Rough figures, taken from calculations and perturbed at random

Task: estimate the approximate HSE result for C on O's site next to S on O's site in monoclinic HfO2 (space group P21/c) (remark: a level of C_O–S_O may be missing).
Answer: binding energy (positive if they attract) (C_O(0) + S_O(0) → C_O–S_O(0)) 2.33 eV

Task: estimate the approximate HSE result for a magnesium-for-zirconium substitution adjacent to a nitrogen-for-oxygen substitution in monoclinic ZrO₂ (space group P2₁/c).
Answer: binding energy (positive if they attract) (between neutral defects) 2.79 eV

Task: estimate the approximate HSE result for Ti on Al's site next to Zr on Al's site in α-Al2O3 (space group R-3c).
Answer: binding energy (positive if they attract) (Ti_Al(0) + Zr_Al(+1) → Ti_Al–Zr_Al(+1)) 0.28 eV

Q: What does approximate HSE give for a beryllium-for-gallium substitution adjacent to an iron-for-gallium substitution in beta-Ga₂O₃ (space group C2/m)?
A: The binding energy (positive if they attract) (between neutral defects) is 0.22 eV.

Q: What does approximate HSE give for C on Si's site next to Pt on Si's site in diamond cubic Si (space group Fd-3m)?
A: The binding energy (positive if they attract) (Fermi level at the valence band's top) is 0.64 eV.

Task: estimate the approximate HSE result for a carbon-for-silicon substitution adjacent to a tin-for-silicon substitution in alpha-quartz SiO₂.
Answer: binding energy (positive if they attract) (C_Si(+1) + Sn_Si(0) → C_Si–Sn_Si(+1)) 0.84 eV

Q: What does approximate HSE give for an interstitial nitrogen atom adjacent to an interstitial oxygen atom in 4H-SiC (space group P6₃mc) (remark: N_i–O_i can rearrange into a lower defect; the host may rearrange around N_i–O_i(+1); N_i can rearrange into a lower defect)?
A: The binding energy (positive if they attract) (Fermi level at mid-gap) is 1.33 eV.

Task: estimate the approximate HSE result for a beryllium-for-gallium substitution adjacent to a fluorine-for-nitrogen substitution in alpha-GaN.
Answer: binding energy (positive if they attract) (Be_Ga(-1) + F_N(+2) → Be_Ga–F_N(+1)) 2.06 eV

Q: What does approximate HSE give for an aluminum-for-gallium substitution adjacent to a tin-for-gallium substitution in InGaZnO₄ (space group P2/m) (an ordered alloy)?
A: The binding energy (positive if they attract) (Al_Ga(0) + Sn_Ga(+1) → Al_Ga–Sn_Ga(+1)) is 0.02 eV.

Task: estimate the approximate HSE result for Na on Cu's site next to interstitial H in Cu2O (space group Pn-3m).
Answer: binding energy (positive if they attract) (Na_Cu(0) + H_i(0) → Na_Cu–H_i(0)) 0.39 eV

Task: estimate the approximate HSE result for a carbon-for-nitrogen substitution adjacent to a zinc-for-aluminum substitution in wurtzite AlN.
Answer: binding energy (positive if they attract) (C_N(0) + Zn_Al(-1) → C_N–Zn_Al(-1)) 0.8 eV

Q: What does approximate HSE give for a germanium-for-lanthanum substitution adjacent to a zirconium-for-lanthanum substitution in hexagonal La₂O₃ (space group P3̄m1)?
A: The binding energy (positive if they attract) (Ge_La(-3) + Zr_La(+1) → Ge_La–Zr_La(-2)) is 0.76 eV.

Q: What does approximate HSE give for an oxygen-for-phosphorus substitution adjacent to an interstitial hydrogen atom in zincblende InP (space group F4̄3m)?
A: The binding energy (positive if they attract) (Fermi level at the valence band's top) is 0.81 eV.

Q: What does approximate HSE give for a carbon-for-oxygen substitution adjacent to an yttrium-for-zirconium substitution in HfZrO₄ (space group Pc) (an ordered alloy)?
A: The binding energy (positive if they attract) (C_O(+2) + Y_Zr(-1) → C_O–Y_Zr(+1)) is 0.6 eV.

Task: estimate the approximate HSE result for a fluorine-for-oxygen substitution adjacent to a vacancy on the aluminum sublattice in rhombohedral LaAlO₃ (space group R3̄c).
Answer: binding energy (positive if they attract) (F_O(+1) + v_Al(-3) → F_O–v_Al(-2)) 1.12 eV

Task: estimate the approximate HSE result for germanium on a lattice site adjacent to tin on a lattice site in diamond (C) (remark: Ge_C–Sn_C(0) may not be converged).
Answer: binding energy (positive if they attract) (Ge_C(0) + Sn_C(0) → Ge_C–Sn_C(0)) -3.7 eV